Crystal, Space group, Case, Functional, Remark, Result
Al, P6/mmm, dilute Mn solute, ML-r2SCAN, -, enthalpy of solution from the pure element -0.6 eV
C6H4N10S2Zn, "C2/c, no. 15", N vacancy defect, ML-DD-RSH-CAM, further charges may be stable, E(+/0) - E_VBM 3.0 eV
Ca7CdO8(1 1 1) slab, "P4/mmm, no. 123", from the bulk band edges, ML-r2SCAN, -, ionization potential 4.1 eV
Ba6Sc6ZnHgTe17, Pmc21, -, ML-r²SCAN+rVV10, -, compression modulus 40 GPa